Estimated by a model fitted to DFT

According to estimated HSE06, Ge on Ga's site next to Zn on Ga's site in β-Ga2O3 (remark: shallow levels aren't counted) has a (+1/0) level measured from the valence band maximum of 0.61 eV.
At the surrogate HSE06 level, interstitial N next to interstitial O in zinc-blende CdTe (F-43m) (remark: shallow levels aren't counted) shows an energy of the 0/-1 transition above the valence band top of 0.73 eV.
According to ML-HSE06, a Cl_i interstitial paired with a H interstitial in periclase (MgO) (remark: shallow levels aren't counted) has a ε(0/-2) referenced to the valence band edge of 5.57 eV.
At the surrogate HSE06 level, the Nb_C-O_C complex in 3C-SiC (remark: shallow levels aren't counted) shows a (+3/+1) level measured from the valence band maximum of 1.19 eV.
At the ML-HSE06 level, the first-neighbour pair formed by the Mg_Si substitutional defect and the Zr monovacancy in zircon, ZrSiO4 (remark: shallow levels aren't counted) shows a transition level above valence band (-2/-4) of 2.31 eV.
According to estimated HSE06, a missing O atom paired with a Hf atom at an interstitial site in HfZrO4 (Pc) (an ordered alloy) (remark: shallow levels aren't counted) has a ε(+6/+4) above the valence band maximum of 3.04 eV.
At the ML-HSE06 level, In on W's site next to interstitial F in tungstenite (WS2) (P63/mmc) (remark: shallow levels aren't counted) shows a ε(-2/-3) referenced to the valence band edge of 0.99 eV.
At the ML-HSE06 level, C on Ge's site next to interstitial C in diamond-cubic Ge (remark: shallow levels aren't counted) shows a thermodynamic charge transition level (0/-1) from the valence band of 0.73 eV.
According to estimated HSE06, the Fe_Si-K_i pair in beta-Si3N4 (P63/m) (remark: shallow levels aren't counted) has a ε(0/-1) above the valence band maximum of 3.08 eV.
At the ML-estimated HSE06 level, C on the N sublattice adjacent to a single O interstitial in wurtzite AlN (P63mc) (remark: shallow levels aren't counted) shows an energy of the -1/-3 transition above the valence band top of 4.04 eV.
At the ML-HSE06 level, interstitial Na beside an extra, interstitial Cr atom in diamond cubic Si (Fd-3m) (remark: shallow levels aren't counted) shows a thermodynamic charge transition level (+2/+1) from the valence band of 0.66 eV.
At the ML-estimated HSE06 level, substitutional Si on the As sublattice next to a W atom occupying a Ga site in zinc-blende GaAs (F-43m) (remark: shallow levels aren't counted) shows a position of the +2/+1 level above the VBM of 0.52 eV.
At the ML-predicted HSE06 level, a complex of Sn replacing a Zn atom and a Ta atom occupying an In site in crystalline InGaZnO4, with Ga and Zn ordered in rows (remark: shallow levels aren't counted) shows a location of ε(+3/+2) above the valence band edge of 2.65 eV.
At the ML-estimated HSE06 level, the 1NN complex of one Ti atom in place of a host La atom with a single P atom replacing La in hexagonal La2O3 (remark: shallow levels aren't counted) shows a ε(+1/0) referenced to the valence band edge of 3.86 eV.
According to ML-HSE06, the Fe_i defect with Ti at a site normally held by B as its nearest neighbour in bulk hexagonal BN (remark: shallow levels aren't counted) has a transition level above valence band (+2/+1) of 1.34 eV.
According to surrogate HSE06, substitutional Be on the C site and one N atom in an interstitial position on neighbouring sites in diamond (C) (remark: shallow levels aren't counted) has a +1/0 ionization level above the VBM of 1.46 eV.
According to ML-estimated HSE06, the Si vacancy beside an O atom occupying a Ge site in zinc-blende SiGe (an ordered alloy) (remark: shallow levels aren't counted) has a transition level above valence band (-1/-2) of 0.89 eV.
According to ML-estimated HSE06, one Mn atom in place of a host Zr atom adjacent to Mg on the Zr sublattice in monoclinic ZrO2 (P21/c) (remark: shallow levels aren't counted) has a thermodynamic charge transition level (-2/-3) from the valence band of 2.37 eV.
According to ML-predicted HSE06, a complex of a single Be interstitial and Na at an interstitial site at nearest-neighbour separation in low quartz (SiO2) (remark: shallow levels aren't counted) has a +3/+1 thermodynamic level (from VBM) of 3.75 eV.
At the ML-predicted HSE06 level, a nearest-neighbor pair of magnesium at an aluminum site and silver at an aluminum site in α-Al2O3 (remark: shallow levels aren't counted) shows a transition level above valence band (0/-1) of 0.96 eV.
According to ML-predicted HSE06, the C_O-V_O complex in wurtzite BeO (remark: shallow levels aren't counted) has a position of the -2/-4 level above the VBM of 9.2 eV.
At the surrogate HSE06 level, La on Hf's site next to Te on O's site in polar orthorhombic HfO2 (remark: shallow levels aren't counted) shows a transition level above valence band (+3/+1) of 1.41 eV.
According to surrogate HSE06, a Sc_Sr substitution beside C in place of one Ti atom in tetragonal SrTiO3 (remark: shallow levels aren't counted) has a ε(+2/+1) above the valence band maximum of 0.49 eV.
At the estimated HSE06 level, Ti on Ge's site next to interstitial Ni in rutile GeO2 (remark: shallow levels aren't counted) shows a +2/+1 level, VBM-referenced of 1.87 eV.